Surrogate-model predictions

ML-HSE06 run on β-Si3N4, Ge at a site normally held by Si directly beside a single Be interstitial finished: binding energy with the Fermi level at mid-gap = 0.61 eV
ML-predicted HSE06 run on α-Al2O3, W occupying one Al site and Zn on the Al sublattice side by side finished: binding energy (positive if they attract) (Fermi level at the conduction band's bottom) = -0.82 eV
ML-estimated HSE06 run on wurtzite GaN, nearest-neighbour pair of O at an interstitial site and C on the N sublattice finished: charge-conserving binding energy for C_N(+3) + O_i(+1) + h⁺ → C_N–O_i(+5) = 2.79 eV
estimated HSE06 run on 2H-WSe2 (P63/mmc), Be_W-Sr_W complex finished: complex binding energy for total charge -3 = 0.95 eV
ML-HSE06 run on monoclinic ZrO2 (P21/c), nearest-neighbour configuration of an interstitial N atom and Sc at a site normally held by Zr finished: pair binding energy (Sc_Zr(-1) + N_i(+2) → Sc_Zr–N_i(+1)) = 0.79 eV
estimated HSE06 run on β-Ga2O3, W_Ga-H_i pair finished: neutral-state association energy = 0.11 eV
surrogate HSE06 run on rutile SnO2, first-neighbour pair formed by the Mg-on-Sn substitution and Ge at a site normally held by Sn finished: binding energy (positive if they attract) (between neutral defects) = 0.45 eV
ML-predicted HSE06 run on polar orthorhombic HfO2, Cu atom at an interstitial site beside Sr replacing a Hf atom finished: binding energy (positive if they attract) (Sr_Hf(-2) + Cu_i(+2) → Sr_Hf–Cu_i(0)) = 1.01 eV